Within ML-r²SCAN, hafnium monosilicide deposited on a-HfO2, with 2 interfacial O atoms per nm² (remark: a learned potential made the glass; this method failed a lab check) is found to have an effective work function of 3.84 eV. Within ML-r²SCAN, Mg3Nb deposited on a-HfSiO4 (remark: a learned potential made the glass; this method failed a lab check) is found to have an effective work function of 3.68 eV. Within ML-r²SCAN, CdTi deposited on a-SiO2 (remark: a learned potential made the glass; this method failed a lab check) is found to have an effective work function of 3.74 eV. Within ML-r²SCAN, largely disordered PtTi deposited on a-HfSiO4, with 7 interfacial O atoms per nm² (remark: a learned potential made the glass; this method failed a lab check) is found to have an effective work function of 4.73 eV. Within ML-r²SCAN, crystalline WN on amorphous ZrO2 with 4.5 O/nm² between them (remark: a learned potential made the glass; this method failed a lab check) is found to have an effective work function of 4.56 eV. Within ML-r²SCAN, Mo3Sr deposited on a-SiO2 (remark: a learned potential made the glass; this method failed a lab check) is found to have an effective work function of 2.99 eV. Within ML-r²SCAN, Pt3W deposited on a-ZrO2, with 7 interfacial O atoms per nm² (remark: a learned potential made the glass; this method failed a lab check) is found to have an effective work function of 5.63 eV. Within ML-r²SCAN, Al on amorphous ZrO2 with 4.5 O/nm² between them (remark: a learned potential made the glass; this method failed a lab check) is found to have an effective work function of 3.56 eV. crystalline FeMo deposited on a-Al2O3 was studied in ML-r²SCAN (remark: a learned potential made the glass; this method failed a lab check), where its effective work function equals 4.30 eV. Within ML-r²SCAN, crystalline Au3Ta deposited on a-Al2O3 (remark: a learned potential made the glass; this method failed a lab check) is found to have an effective work function of 4.64 eV. Within ML-r²SCAN, CaCu deposited on a-Al2O3 (remark: a learned potential made the glass; this method failed a lab check) is found to have an effective work function of 3.31 eV. Within ML-r²SCAN, Mg3Sn deposited on a-ZrO2 (remark: a learned potential made the glass; this method failed a lab check) is found to have an effective work function of 3.48 eV. Within ML-r²SCAN, crystalline Zr3NbC4 deposited on a-Al2O3 (remark: a learned potential made the glass; this method failed a lab check) is found to have an effective work function of 4.09 eV. Within ML-r²SCAN, Nb3Ni deposited on a-SiO2 (remark: a learned potential made the glass; this method failed a lab check) is found to have an effective work function of 4.04 eV. Within ML-r²SCAN, Zr3Ir deposited on a-ZrO2, with 2 interfacial O atoms per nm² (remark: a learned potential made the glass; this method failed a lab check) is found to have an effective work function of 3.61 eV. Within ML-r²SCAN, TiLa deposited on a-HfO2 (remark: a learned potential made the glass; this method failed a lab check) is found to have an effective work function of 3.29 eV. Within ML-r²SCAN, CdFe deposited on a-ZrO2, with 7 interfacial O atoms per nm² (remark: a learned potential made the glass; this method failed a lab check) is found to have an effective work function of 4.72 eV. Within ML-r²SCAN, largely disordered Mg3Mo on amorphous Al2O3 (remark: a learned potential made the glass; this method failed a lab check) is found to have an effective work function of 3.40 eV. Pt3Sr deposited on a-Al2O3 was studied in ML-r²SCAN (remark: a learned potential made the glass; this method failed a lab check), where its effective work function equals 3.78 eV. Within ML-r²SCAN, largely disordered Pb3Ti deposited on a-HfO2, with 2 interfacial O atoms per nm² (remark: a learned potential made the glass; this method failed a lab check) is found to have an effective work function of 3.98 eV. Within ML-r²SCAN, crystalline AlOs deposited on a-HfO2, with 2 interfacial O atoms per nm² (remark: a learned potential made the glass; this method failed a lab check) is found to have an effective work function of 4.21 eV. crystalline W3Ti deposited on a-HfO2 was studied in ML-r²SCAN (remark: a learned potential made the glass; this method failed a lab check), where its effective work function equals 3.87 eV. Within ML-r²SCAN, BaCo deposited on a-Al2O3 (remark: a learned potential made the glass; this method failed a lab check) is found to have an effective work function of 3.23 eV. crystalline W3AlN4 on amorphous HfSiO4 with 4.5 O/nm² between them was studied in ML-r²SCAN (remark: a learned potential made the glass; this method failed a lab check), where its effective work function equals 4.82 eV. Within ML-r²SCAN, crystalline Ta3HfC4 deposited on a-Al2O3 (remark: a learned potential made the glass; this method failed a lab check) is found to have an effective work function of 3.79 eV. crystalline SbWN2 deposited on a-HfSiO4, with 2 interfacial O atoms per nm² was studied in ML-r²SCAN (remark: a learned potential made the glass; this method failed a lab check), where its effective work function equals 4.73 eV. ReTi on amorphous HfSiO4 was studied in ML-r²SCAN (remark: a learned potential made the glass; this method failed a lab check), where its effective work function equals 4.01 eV. AlTa deposited on a-Al2O3, with 2 interfacial O atoms per nm² was studied in ML-r²SCAN (remark: a learned potential made the glass; this method failed a lab check), where its effective work function equals 3.89 eV. Within ML-r²SCAN, Ca3Ti deposited on a-Al2O3 (remark: a learned potential made the glass; this method failed a lab check) is found to have an effective work function of 3.29 eV. Within ML-r²SCAN, Mg3Sr on amorphous ZrO2 (remark: a learned potential made the glass; this method failed a lab check) is found to have an effective work function of 3.52 eV. Be3Au deposited on a-HfO2 was studied in ML-r²SCAN (remark: a learned potential made the glass; this method failed a lab check), where its effective work function equals 3.57 eV. Ta3Zr on amorphous Al2O3 was studied in ML-r²SCAN (remark: a learned potential made the glass; this method failed a lab check), where its effective work function equals 3.73 eV.